Machine-learning estimates, not calculations

Within surrogate r2SCAN+rVV10, cubic copper(100) grown on orthorhombic SrSn(111) is found to have a work of interfacial separation of 1.83 J/m².

tungsten(111) (Im-3m) grown on monoclinic ditellurium pentoxide (100) was studied in surrogate r2SCAN+rVV10 (remark: this method failed a lab check: work of separation), where its work of interfacial separation equals 4.77 J/m².